# Values estimated by a neural network (not first-principles results)

crystal  functional  shortest distance across [Å]
Fm-3m ZrN(100) on P-4m2 AlInAs2(100) [zincblende (110)]  ML-r2SCAN+rVV10  2.7
Ag₂O₃ (110)/c-BN (110) interface  ML-r2SCAN+rVV10  1.4
Zn (0001)/La₂Sn₂O₇ (100) interface  ML-r2SCAN+rVV10  1.9
TiN (100)/HfMo₂ (100) interface  ML-r2SCAN+rVV10  2.1